Learned estimates of DFT results (not first-principles results):

* CaCr2(PO4)2 [P-1]: ML-HSE06 high-frequency dielectric constant 2.93
* Ga(BrO3)3 (10-10) surface [P63], from the bulk band edges: ML-HSE06 VBM depth below vacuum 9.91 eV